Estimated by a model fitted to DFT

yttrium(0001) bonded to WSi-terminated pentatungsten trisilicide (110) (W5Si3 structure) by ML-predicted r²SCAN+rVV10 (remark: this method has passed no lab check, and failed one on pairs that react) => interfacial work of separation 3.6 J/m2
film of AlTi₄N₃(0001) on AlGaN₂(010) [wurtzite (10-10)] by ML-predicted r²SCAN+rVV10 (remark: this method failed a lab check: work of separation) => interfacial work of separation 3.4 J/m2
film of titanium disilicide (001) (Cmcm) on indium phosphide (110) by ML-predicted r²SCAN+rVV10 (remark: this method failed a lab check: work of separation) => interfacial work of separation 1.2 J/m2
film of nickel germanide (011) on strontium chloride (111) by ML-predicted r²SCAN+rVV10 (remark: this method failed a lab check: work of separation) => interfacial work of separation 0.3 J/m2
film of zinc tin phosphide (100) on barium orthostannate (001) by ML-predicted r²SCAN+rVV10 => interfacial work of separation 0.7 J/m2
film of fcc cobalt(100) on CsS(010) by ML-predicted r²SCAN+rVV10 (remark: this method failed a lab check: work of separation) => interfacial work of separation 1.1 J/m2
P4/mmm MnIr(112) on F-43m BN(100) by ML-predicted r²SCAN+rVV10 (remark: this method failed a lab check: work of separation) => interfacial work of separation 3.3 J/m2
film of pentatungsten trisilicide (101) on trigonal germanium dioxide (10-10) by ML-predicted r²SCAN+rVV10 (remark: this method failed a lab check: work of separation) => interfacial work of separation 3.1 J/m2
film of Ti₂AlC(0001) on Y₂BiO₂(001) by ML-predicted r²SCAN+rVV10 => interfacial work of separation 3.4 J/m2
film of Cu₃Sn(100) on ruthenium aluminide (110) by ML-predicted r²SCAN+rVV10 => interfacial work of separation 3.3 J/m2
Fd-3m LiGa(110) on Fd-3m MgCu2(111) by ML-predicted r²SCAN+rVV10 => interfacial work of separation 2.2 J/m2
film of V₃B₄(001) on copper dialuminide (101) by ML-predicted r²SCAN+rVV10 => interfacial work of separation 4 J/m2
film of tantalum hemicarbide (0001) on manganese aluminum (001) by ML-predicted r²SCAN+rVV10 => interfacial work of separation 4.7 J/m2
Pm-3m ScPt3(100) on Pm-3m ScRh3(111) by ML-predicted r²SCAN+rVV10 => interfacial work of separation 3.9 J/m2
iridium(001) bonded to vanadium carbide (001) (rock salt structure) by ML-predicted r²SCAN+rVV10 (remark: this method has passed no lab check, and failed one on pairs that react) => interfacial work of separation 3.8 J/m2
iridium(001) bonded to TiO2-terminated strontium titanate (001) (cubic perovskite structure) by ML-predicted r²SCAN+rVV10 (remark: this method failed a lab check: a work of adhesion's change between two substrates) => interfacial work of separation 1.9 J/m2
film of RbSmO₂(0001) on thallium iodide (001) by ML-predicted r²SCAN+rVV10 => interfacial work of separation 0.3 J/m2
calcium(001) bonded to silicon nitride (10−10) (α-silicon nitride structure) by ML-predicted r²SCAN+rVV10 (remark: this method failed its lab check) => interfacial work of separation 2.8 J/m2
film of niobium-germanium(100) on LaPd₃(100) by ML-predicted r²SCAN+rVV10 => interfacial work of separation 4.4 J/m2
P63/mmc AuSn(10-10) on Fm-3m ThP(100) by ML-predicted r²SCAN+rVV10 => interfacial work of separation 1.3 J/m2
film of Pd₂B(110) on tantalum hemicarbide (0001) by ML-predicted r²SCAN+rVV10 => interfacial work of separation 4 J/m2
film of lead(111) on Nb₃Se₄(11-20) by ML-predicted r²SCAN+rVV10 => interfacial work of separation 0.7 J/m2
film of Pt₃Te₄(0001) on KInTe₂(110) by ML-predicted r²SCAN+rVV10 (remark: this method failed a lab check: work of separation) => interfacial work of separation 0.3 J/m2
Fm-3m Cu(110) on F-43m NiMnSb(111) by ML-predicted r²SCAN+rVV10 => interfacial work of separation 3.3 J/m2
film of bismuth iridate (100) on cubic gallium nitride (100) by ML-predicted r²SCAN+rVV10 (remark: this method failed a lab check: work of separation) => interfacial work of separation 2.4 J/m2
cobalt aluminide (110) bonded to silicon nitride (0001) (α-silicon nitride structure) by ML-predicted r²SCAN+rVV10 (remark: this method failed its lab check) => interfacial work of separation 2.4 J/m2
film of vanadium monoboride (010) on zirconium diboride (10-11) by ML-predicted r²SCAN+rVV10 => interfacial work of separation 4.9 J/m2
film of molybdenum diphosphide (010) on aluminum nitride (11-20) by ML-predicted r²SCAN+rVV10 (remark: this method failed a lab check: work of separation) => interfacial work of separation 1.2 J/m2
R-3m Sb(0001) on Fm-3m YSb(100) by ML-predicted r²SCAN+rVV10 => interfacial work of separation 0.5 J/m2
film of tantalum triselenide (001) on Pm(0001) by ML-predicted r²SCAN+rVV10 => interfacial work of separation 2.5 J/m2
titanium(0001) bonded to palladium monosilicide (111) (MnP structure) by ML-predicted r²SCAN+rVV10 (remark: this method has passed no lab check, and failed one on pairs that react) => interfacial work of separation 4.1 J/m2
film of tantalum diboride (10-12) on yttrium tantalate (11-1) by ML-predicted r²SCAN+rVV10 (remark: this method failed a lab check: work of separation) => interfacial work of separation 1.9 J/m2